Rough figures, taken from calculations and perturbed at random.

The 2D migration barrier in the (0 0 1) plane for migration of the P interstitial in hexagonal La2O3 (+5 charge state) (remark: The lowest form's or the saddle's largest moves, in the smaller cell and then in HSE06, add up to over 0.8 Å, so HSE06's value is less sure), according to approximate hybrid DFT (HSE06), is 2.89 eV.
Property: partition energy ΔE_part (Si0.5Ge0.5 − Si); system: O as an interstitial at the interface of Si0.5Ge0.5 on Si(111) (1.95×10¹⁴ per cm²) (remark: the alloy is an ordered stand-in); approximate hybrid DFT (HSE06) value: -0.53 eV.
Approximate DFT (r2SCAN) predicts the (0/+2) thermodynamic transition level above the valence band edge for a pair made of an O vacancy defect and an O vacancy defect (v_O–v_O) in alpha-OSn to be about -0.21 eV.
With exchange and correlation described by approximate DFT (r2SCAN), the (-1/+1) thermodynamic transition level above the valence band edge for a pair made of a S vacancy defect and H at an interstitial site (v_S–H_i) in sphalerite (SZn) is 1.72 eV.
This section concerns a substitutional Al impurity (Ga or In site) at the In0.25Ga0.75N/GaN(0001) interface (2.85×10¹⁴ per cm²), whose interfacial segregation energy relative to bulk In0.25Ga0.75N in approximate DFT (r2SCAN) is 0.0 eV.
The short answer is that the approximate DFT (r2SCAN) migration barrier along [0 0 1] for diffusion of Sn-site La via Sn vacancies in rutile O2Sn (-5 charge state) (remark: The guest and the vacancy have formal charges of one sign, so they may repel, and be kept together only by the definition) is 3.9 eV.
The approximate DFT (r2SCAN) functional places the lowest obtained energy ΔE_min at 4.35 Å defect spacing and charge -1, measured from the closest-pair configuration for a pair made of N on the O site and a Si-on-Hf antisite defect (N_O–Si_Hf) in HfO4Si (I41/amd, #141) at about 0.93 eV.
For Cu solute in hcp Co at 600 K, the grain-boundary segregation free energy ΔG_seg at the approximate DFT (r2SCAN) level of theory is about 0.2 eV.
The approximate hybrid DFT (HSE06) functional places the E_mig for 3D diffusion for diffusion of Ga-site Zn via Ga vacancies in zinc-blende GaSb (-4 charge state) (remark: The guest and the vacancy have formal charges of one sign, so they may repel, and be kept together only by the definition) at about 1.8 eV.
Evaluating the conduction band discontinuity ΔEc (positive if higher in Ga2AsP) for P-4m2 Ga2AsP(112) [zincblende (110)] on Pnma YScO3(100) with approximate r2SCAN+rVV10 with HSE06 band edges gives about -1.46 eV.
The approximate hybrid DFT (HSE06) data give the (-1/+1) thermodynamic transition level above the valence band edge for a pair made of F on the O site and Ga on the Al site (F_O–Ga_Al) in α-Al2O3 as 6.17 eV.
Approximate hybrid DFT (HSE06) puts the migration barrier along [1 0 0] for migration of the Au interstitial in ordered ferroelectric Hf0.5Zr0.5O2 (+3 charge state) (remark: r2SCAN's barrier changed by +0.33 eV from the smaller supercell to the larger, so it may not be converged in the cell's size) at about 2.2 eV.
In approximate hybrid DFT (HSE06), the metastable (-1/0) thermodynamic transition level above the valence band edge associated with a pair made of Ca on the Hf site and H at an interstitial site (Ca_Hf–H_i) in monoclinic HfO2 (P21/c, #14) is 0.47 eV.
